Estimates, from a fitted model

# ML-estimated lattice parameter a [Å]; ML-estimated thermal conductivity λ [W/(m K)]; ML-estimated enthalpy of formation [eV/atom]; ML-estimated atomic volume [Å³]
NdMn6Si6 (neodymium manganese silicide) [P6/mmm], 5.729 5.8 -0.42 13.47
Zr-Sn compound Zr3.3Sn0.7 [Pm-3n], 5.704 11 -0.39 22.5
Dy0.1Ca0.9 [Fm-3m], 9.89 52 -0.04 42.9
CeFeAsF [P4/nmm], 3.998 2.9 -2.09 17.33
Co3Fe3C (cobalt iron carbide) [Fd-3m], 8.79 16 -0.01 10.53
Mg0.2Ni0.2Co0.2Cu0.2Zn0.19Mn0.01O [Fm-3m], 4.346 4.0 -1.63 9.93
Ho3MgC (holmium magnesium carbide) [Pm-3m], 4.845 2.2 -0.37 23.6
AlPPbO5 [P3121], 7.83 1.9 -2.57 13.21
Sc2H6S3O12 [R3c], 8.09 2.5 -1.80 11.46
TiMo(BRh)2 [P-62m], 6.64 16 -0.64 11.59
Li2CuF4 (lithium copper fluoride) [I41/acd], 7.89 2.6 -2.65 10.28
Li8OsO6 (lithium osmium oxide) [R-3], 6.206 4.2 -1.93 8.59
Ti0.96Ta0.04 [P6/mmm], 5.075 16 -0.04 17.49
NdCaSbO [P4/nmm], 4.403 2.4 -2.31 23.5
Sc0.7V0.3N0.81O0.16 [Fm-3m], 4.287 7.3 -2.06 10.93
Cs3CaH5 [I4/mcm], 7.19 1.4 -0.40 26.3
BaZr2HgO6 (barium zirconium mercury oxide) [Pm-3m], 4.281 2.5 -3.05 14.05
SrCa4Co2N4 [P4/ncc], 8.60 2.7 -0.81 18.76
Ga0.7Al0.3Fe3N [Pm-3m], 3.998 9 -0.29 10.55
Mn3ClN [Pm-3m], 4.149 6.7 -0.58 13.78
YGeAg [P-62m], 7.12 2.4 -0.70 20.4
ZrPb3 [Pm-3m], 4.841 18 -0.25 25.6
PtCu6Ge6 [P6/mmm], 6.073 25 -0.11 14.72
GdNi2O2 (gadolinium nickel oxide) [I4/mmm], 4.054 11 -1.93 12.39
GaAs0.24Sb0.76 [I-42d], 6.104 11 -0.25 26.9
Ti-Al-In compound Ti5AlIn2 [I4/mcm], 8.49 3.5 -0.29 18.27
Rb2NaHoH6 (rubidium sodium holmium hydride) [I4/m], 8.13 1.9 -0.43 17.08
Nb3.71As0.29 (niobium arsenide) [Pm-3n], 7.69 12 -0.11 17.79
Gd2MnAl4Ge2 (gadolinium manganese aluminum germanide) [I4/mmm], 4.189 12 -0.60 19.25
Ca2.85Gd1.15Bi3 [I-43d], 8.90 1.3 -1.02 31.4
NaCaCo2Cl7 [Fd-3m], 9.60 1.1 -1.68 23.6
Zn2GeSiAs4 [I-4], 5.578 7.7 -0.23 22.0